Estimated by a model fitted to DFT

Fm-3m Pt(111) on R-3m Bi3Se4(0001) by surrogate r2SCAN+rVV10 => ideal work of separation 1.96 J m⁻²